The numbers that follow are not calculations or measurements: all are machine-learned estimates of what the specified method would give. Some random noise has been added.

We consider Se occupying one Si site as a nearest neighbour of an extra Na atom between lattice sites in silicon, for which the ML-predicted HSE06 pair stabilization energy (energy saved by combining two neutral defects into a neutral complex) is 0.3 eV.
ML-predicted HSE06 pair stabilization energy (energy saved by combining two neutral defects into a neutral complex) for F at a site normally held by Mo immediately neighbouring one F atom adsorbed on the sheet in monolayer MoTe2: about 2.0 eV.
Applied to an overlayer of Co(0001) on Sr-ended orthorhombic perovskite-type SrHfO3(101) with F at a dose of 3.0e14 cm^-2 at the buried interface (remark: this method failed a lab check: a work of adhesion's change between two substrates), ML-predicted r2SCAN+rVV10 gives the work of separation after relaxation as 1.5 J/m².
ML-predicted HSE06 | vanadium at a site normally held by Ca and substitutional H on the F site in adjacent positions in the CaF2 (Fm-3m) lattice | pair binding energy (energy of the isolated neutral defects minus that of the neutral pair) | about 4.2 eV
The ML-predicted HSE06 binding energy (separated minus paired, all defects neutral) for the Mn interstitial directly beside the Mn interstitial in Ge is 1.95 eV.
For reference, the ML-predicted r2SCAN+rVV10 relaxed separation work (lower of the values for leaving the impurity on the film or on the substrate) for Cu3Au(111) on rutile-type IrO2(110) with B at a coverage of 0.85 ML trapped beneath the film (remark: this method has passed no lab check, and failed one on pairs that react) is 1.85 J/m².
In the ML-predicted HSE06 description of germanium containing a single Zr interstitial and a substitutional Ag atom as nearest neighbours, the defect-pair binding energy (all species neutral, positive for attraction) is about 1.92 eV.
[ML-predicted r2SCAN] The film-substrate work of separation (including relaxation, with the impurity remaining on the surface where it is more stable) for Os(0001) in contact with WO3(001) (monoclinic tungsten trioxide structure) across an interface containing N at 0.88 monolayer coverage (remark: not checked against measurements) is 0.1 J/m2.
What does ML-predicted r2SCAN give for the energy of segregation (dopant at the optimal interface site minus dopant in the semiconductor) of a single Ge atom replacing Si in the interfacial region of SrGe (relaxed from COD 2311053)/Si(110) (remark: an idealized interface)? -0.6 eV.
In this work, the pair binding strength (energy by which the neutral pair lies below its separate neutral constituents) for the first-neighbour pair formed by a vacancy on the N sublattice and Zn at a site normally held by Si in Si2N2O (Cmc21) at the ML-predicted HSE06 level is 4.26 eV.
